Rough figures, taken from calculations and perturbed at random.

The approximate r2SCAN result for the segregation energy at the deepest site of the Pt host with Ag solute at T = 500 K is -0.30 eV.
[approximate HSE06] The binding energy (positive if they attract) (between neutral defects) for the lanthanum-magnesium pair (La_Hf–Mg_Hf) in hafnium oxide (HfO2) (Pca2_1, no. 29) (remark: the host may rearrange around Mg_Hf(0)) is 1.6 eV.
With the approximate r2SCAN functional, the upper bound on the migration barrier (in all three dimensions) for interstitial phosphorus diffusion in SiC (P6_3mc, no. 186, 4H, triply positive) works out to about 2.14 eV.
According to approximate HSE06, the transition level below conduction band (+3/+2) for the fluorine-lanthanum pair (F_O–La_Al) in α-Al2O3 (R-3c, no. 167) (remark: the host may rearrange around F_O–La_Al(+3)) equals 8.4 eV.
The approximate r2SCAN functional places the top of the highest hop in which the guest moves for diffusion of the Ta_Ge-V_Ge complex in GeO2 (P4_2/mnm, no. 136, rutile, triply negative) at 3.72 eV.
The transition level above valence band (0/-2) that approximate r2SCAN assigns to the boron-hydrogen pair (B_Be–H_i) in wurtzite BeO (P6_3mc, no. 186) is about 7.0 eV.
The approximate HSE06 migration barrier (along [1 0 1]) for interstitial tantalum diffusion in zirconium oxide (ZrO2) (P2_1/c, no. 14, monoclinic, net charge +5) (remark: The lowest form's or the saddle's largest moves, in the smaller cell and then in HSE06, add up to over 0.8 Å, so HSE06's value is less sure) is about 2.2 eV.
